Compound  Space group  Functional  Result
Al(100)/monolayer PdSe2  -  ML-r2SCAN+rVV10  unrelaxed separation energy per unit area 3.68 J/m2
monoclinic SnSc6Se4  C2/m, No. 12  ML-r2SCAN, quasi-harmonic to first order  r²SCAN orientation-averaged coefficient of linear thermal expansion at room temperature 12.6 ×10⁻⁶ K⁻¹